Estimated by a model fitted to DFT

ML-r2SCAN+rVV10 gives the Ag(110)/InGaO3(11-20) interface (remark: this method failed a lab check: work of separation) a work of separation of 1.2 J/m2.

ML-r2SCAN+rVV10 gives the V3Sb(100)/LaH2(111) interface a work of separation of 2 J/m2.

ML-r2SCAN+rVV10 gives the Ta2GaC(0001)/Li2Se(111) interface (remark: this method failed a lab check: work of separation) a work of separation of 1 J/m2.

ML-r2SCAN+rVV10 gives the PtCoO2(01-12)/V2C(010) interface a work of separation of 3.7 J/m2.